A fitted model's guesses for known or invented materials (not calculations).

ML-r2SCAN+rVV10 run on Ag2Ce2ScS6 [C2/m] finished: lowest plasma frequency = 0.17 eV
ML-r²SCAN run on Ti6N2Ag [Immm] finished: lowest plasma frequency = 1.80 eV
ML-r²SCAN run on Mn4Te2As3 [Amm2] finished: lowest plasma frequency = 1.97 eV
ML-r²SCAN run on NbNiCu [I4mm] finished: lowest plasma frequency = 3.91 eV
ML-r²SCAN run on Ge6IrSn2 [P-62m] finished: lowest plasma frequency = 3.78 eV
ML-r²SCAN run on CuPt14Ge [Amm2] finished: lowest plasma frequency = 3.86 eV
ML-r²SCAN run on ZrFe9GeC [P-4m2] finished: lowest plasma frequency = 2.55 eV
ML-r²SCAN run on Fe14IrGe [P21] finished: lowest plasma frequency = 3.48 eV
ML-r²SCAN run on Ta2Ni3Pt3 [Pmmm] finished: lowest plasma frequency = 2.77 eV
ML-r2SCAN+rVV10 run on Pd5TlTe2 [R-3] finished: lowest plasma frequency = 2.53 eV
ML-r²SCAN run on Sc3CSb [Cmcm] finished: lowest plasma frequency = 1.77 eV
ML-r²SCAN run on Sc5Zr5Ir6 [Pc] finished: lowest plasma frequency = 1.68 eV
ML-r²SCAN run on BaCa2Mg [P4mm] finished: lowest plasma frequency = 2.55 eV
ML-r2SCAN+U run on Ba3Zn2GaO9 [P-3m1] finished: lowest plasma frequency = 1.61 eV
ML-r²SCAN run on Al16ZnIn3Ga20 [C2/c] finished: lowest plasma frequency = 4.84 eV
ML-r²SCAN run on Ta32N3 [P2/m] finished: lowest plasma frequency = 3.02 eV
ML-r²SCAN run on Sr6Zn5Sn2Ge2Sb [Cmcm] finished: lowest plasma frequency = 0.84 eV
ML-r²SCAN run on Pt2Ag6Au [C2/m] finished: lowest plasma frequency = 5.67 eV
ML-r²SCAN run on SrCrN3 [P21/m] finished: lowest plasma frequency = 0.51 eV
ML-r²SCAN run on Au5GaAl2 [Pcc2] finished: lowest plasma frequency = 5.09 eV
ML-r²SCAN run on CaLa2Zn2Al7 [R3m] finished: lowest plasma frequency = 3.39 eV
ML-r²SCAN run on U3FeGa3Sn2 [P-62m] finished: lowest plasma frequency = 1.44 eV
ML-r²SCAN run on TiPd8Sn2 [C2/m] finished: lowest plasma frequency = 2.69 eV
ML-r²SCAN run on CaMgZn3Co2Ni4 [Cmme] finished: lowest plasma frequency = 2.91 eV
ML-r²SCAN run on Y5Ge2B8 [P4/mbm] finished: lowest plasma frequency = 2.35 eV
ML-r²SCAN run on Y2Ge5Nb12 [R-3m] finished: lowest plasma frequency = 2.25 eV
ML-r²SCAN run on Pd8Pt3Au [P-1] finished: lowest plasma frequency = 4.71 eV
ML-r²SCAN run on Ru7P4 [P-6m2] finished: lowest plasma frequency = 2.08 eV
ML-r²SCAN run on Zr12Zn11Co5Rh12 [Pmm2] finished: lowest plasma frequency = 1.59 eV
ML-r²SCAN run on Ca3IrPt2 [Cmmm] finished: lowest plasma frequency = 4.17 eV
ML-r2SCAN+rVV10 run on La2Rh3CuZn4 [P-4m2] finished: lowest plasma frequency = 3.03 eV
ML-r²SCAN run on PdTiCo2Ir2Zn2 [P-4m2] finished: lowest plasma frequency = 3.18 eV